ML-HSE06 gives the (101) face of triclinic Cu<sub>4</sub>W<sub>3</sub>SO<sub>16</sub> in P-1 (from the bulk band edges) an ionisation energy of 8.73 eV.

ML-r²SCAN predicts that the (001) surface of PdPt2P6 in Pbca (from the bulk band edges) has an ionisation energy of 5.40 eV.

ML-r²SCAN predicts that the (210) face of cubic hafnium pyroarsenate in Pa-3 (from the bulk band edges) has an ionisation energy of 8.90 eV.

ML-r²SCAN gives the (10-11) face of trigonal Cs<sub>2</sub>SeF<sub>6</sub> in P-3m1 (from the bulk band edges) an ionisation energy of 6.36 eV.

ML-r²SCAN predicts that the (311) surface of ThHfO4 in P-43m (from the bulk band edges) has an ionisation energy of 6.56 eV.

ML-r²SCAN predicts that the (20-1) face of monoclinic Ba<sub>2</sub>Rh<sub>3</sub>O<sub>8</sub> in C2/m (from the bulk band edges) has an ionisation energy of 3.61 eV.

ML-HSE06 gives the (001) face of monoclinic AgCH<sub>4</sub>·H<sub>2</sub>O in P2<sub>1</sub>/c (from the bulk band edges) an ionisation energy of 5.96 eV.

ML-HSE06 gives the (100) face of tetragonal ZnMn<sub>2</sub>F<sub>6</sub> in P4<sub>2</sub>/mnm (from the bulk band edges) an ionisation energy of 8.09 eV.

ML-r²SCAN predicts that the (111) face of B3 magnesium sulfide (from the bulk band edges) has an ionisation energy of 6.18 eV.

ML-HSE06 gives the (-111) surface of K2Si4O9 in P-1 (from the bulk band edges) an ionisation energy of 7.30 eV.

ML-HSE06 gives the (301) surface of SrMg7Ge4 in Pnma (from the bulk band edges) an ionisation energy of 3.44 eV.

ML-r²SCAN+rVV10 gives the (11-20) face of trigonal MgBeSe<sub>2</sub> in P3m1 (from the bulk band edges) an ionisation energy of 5.94 eV.

ML-r²SCAN predicts that the (001) face of orthorhombic Ca<sub>2</sub>IrO<sub>5</sub> in Pnma (from the bulk band edges) has an ionisation energy of 4.25 eV.

ML-r²SCAN+rVV10 predicts that the (001) face of tetragonal silver tungsten sulfide in I-42m (from the bulk band edges) has an ionisation energy of 5.86 eV.

ML-r²SCAN+rVV10 gives the (01-12) facet of RbK3Tl4Cl8 in R-3m, No. 166 (from the bulk band edges) an ionisation energy of 5.78 eV.

ML-HSE06 gives the (010) face of orthorhombic Mg<sub>4</sub>Te<sub>3</sub>Se in Pmn2<sub>1</sub> (from the bulk band edges) an ionisation energy of 6.49 eV.